amorphous SiO₂/HfO₂ with a dipole layer of Pm oxide by ML-DFT (r2SCAN) (remark: a learned potential made the glass; this method failed a lab check; the HfO2 is largely crystalline) → ΔVt -0.546 V
amorphous SiO2/HfO2 with an oxide layer of 75% Sn and 25% Rb by ML-DFT (r2SCAN) (remark: a learned potential made the glass; this method failed a lab check; the HfO2 is largely crystalline) → ΔVt -0.588 V
amorphous SiO₂–HfO₂ dielectric stack incorporating a layer of Nd–Zr–O with cation fractions of 50% Nd and 50% Zr by ML-DFT (r2SCAN) (remark: a learned potential made the glass; this method failed a lab check; the HfO2 is largely crystalline) → ΔVt -0.350 V
amorphous SiO2/HfO2 with an oxide layer of Te, at 10.9×10¹⁴ cations/cm² by ML-DFT (r2SCAN) (remark: a learned potential made the glass; this method failed a lab check; the HfO2 is largely crystalline) → ΔVt -0.913 V
amorphous SiO₂–HfO₂ dielectric stack incorporating a layer of Zr–Sm–O with cation fractions of 75% Zr and 25% Sm by ML-DFT (r2SCAN) (remark: a learned potential made the glass; this method failed a lab check; the HfO2 is largely crystalline) → ΔVt -0.192 V
a-SiO₂/a-HfO₂ (Tm oxide layer, 3.6×10¹⁴ cations cm⁻²) by ML-DFT (r2SCAN) (remark: a learned potential made the glass; this method failed a lab check; the HfO2 is largely crystalline) → ΔVt -0.244 V
amorphous SiO₂–HfO₂ dielectric stack incorporating a layer of Pa–Be–O with cation fractions of 75% Pa and 25% Be by ML-DFT (r2SCAN) (remark: a learned potential made the glass; this method failed a lab check; the HfO2 is largely crystalline) → ΔVt -0.141 V
amorphous SiO₂–HfO₂ dielectric stack incorporating a layer of B–Lu–O with cation fractions of 75% B and 25% Lu by ML-DFT (r2SCAN) (remark: a learned potential made the glass; this method failed a lab check; the HfO2 is largely crystalline) → ΔVt -0.185 V
amorphous SiO2/HfO2 with an oxide layer of 75% Na and 25% Eu by ML-DFT (r2SCAN) (remark: a learned potential made the glass; this method failed a lab check; the HfO2 is largely crystalline) → ΔVt -1.346 V
amorphous SiO₂–HfO₂ dielectric stack incorporating a layer of Ga–Al–O with cation fractions of 75% Ga and 25% Al by ML-DFT (r2SCAN) (remark: a learned potential made the glass; this method failed a lab check; the HfO2 is largely crystalline) → ΔVt 0.151 V
amorphous SiO2/HfO2 with an oxide layer of 50% Gd and 50% Nb by ML-DFT (r2SCAN) (remark: a learned potential made the glass; this method failed a lab check; the HfO2 is largely crystalline) → ΔVt -0.208 V
amorphous SiO₂–HfO₂ dielectric stack incorporating a layer of Mg–V–O with cation fractions of 50% Mg and 50% V by ML-DFT (r2SCAN) (remark: a learned potential made the glass; this method failed a lab check; the HfO2 is largely crystalline) → ΔVt -0.202 V
amorphous SiO₂–HfO₂ dielectric stack incorporating a layer of Pa–Sr–O with cation fractions of 50% Pa and 50% Sr by ML-DFT (r2SCAN) (remark: a learned potential made the glass; this method failed a lab check; the HfO2 is largely crystalline) → ΔVt -0.563 V
amorphous SiO₂–HfO₂ dielectric stack incorporating a layer of Y–Pm–O with cation fractions of 75% Y and 25% Pm by ML-DFT (r2SCAN) (remark: a learned potential made the glass; this method failed a lab check; the HfO2 is largely crystalline) → ΔVt -0.435 V
amorphous SiO₂–HfO₂ dielectric stack incorporating a layer of Pb–U–O with cation fractions of 75% Pb and 25% U by ML-DFT (r2SCAN) (remark: a learned potential made the glass; this method failed a lab check; the HfO2 is largely crystalline) → ΔVt -0.632 V
amorphous SiO2/HfO2 with an oxide layer of 50% Te and 50% V by ML-DFT (r2SCAN) (remark: a learned potential made the glass; this method failed a lab check; the HfO2 is largely crystalline) → ΔVt -0.665 V
amorphous SiO₂–HfO₂ dielectric stack incorporating a layer of B–Ga–O with cation fractions of 75% B and 25% Ga by ML-DFT (r2SCAN) (remark: a learned potential made the glass; this method failed a lab check; the HfO2 is largely crystalline) → ΔVt -0.067 V
amorphous SiO₂–HfO₂ dielectric stack incorporating a layer of Al–Ge–O with cation fractions of 50% Al and 50% Ge by ML-DFT (r2SCAN) (remark: a learned potential made the glass; this method failed a lab check; the HfO2 is largely crystalline) → ΔVt 0.121 V
amorphous SiO₂–HfO₂ dielectric stack incorporating a layer of Gd–C–O with cation fractions of 75% Gd and 25% C by ML-DFT (r2SCAN) (remark: a learned potential made the glass; this method failed a lab check; the HfO2 is largely crystalline) → ΔVt -0.446 V
amorphous SiO2/HfO2 with an oxide layer of 75% Lu and 25% Po by ML-DFT (r2SCAN) (remark: a learned potential made the glass; this method failed a lab check; the HfO2 is largely crystalline) → ΔVt -0.614 V
amorphous SiO2/HfO2 with an oxide layer of 75% Te and 25% Ta by ML-DFT (r2SCAN) (remark: a learned potential made the glass; this method failed a lab check; the HfO2 is largely crystalline) → ΔVt -0.823 V
amorphous SiO₂–HfO₂ dielectric stack incorporating a layer of Ba–Li–O with cation fractions of 50% Ba and 50% Li by ML-DFT (r2SCAN) (remark: a learned potential made the glass; this method failed a lab check; the HfO2 is largely crystalline) → ΔVt -1.199 V
amorphous SiO2/HfO2 with an oxide layer of 75% La and 25% Yb by ML-DFT (r2SCAN) (remark: a learned potential made the glass; this method failed a lab check; the HfO2 is largely crystalline) → ΔVt -0.557 V
amorphous SiO₂–HfO₂ dielectric stack incorporating a layer of Dy–Tb–O with cation fractions of 75% Dy and 25% Tb by ML-DFT (r2SCAN) (remark: a learned potential made the glass; this method failed a lab check; the HfO2 is largely crystalline) → ΔVt -0.394 V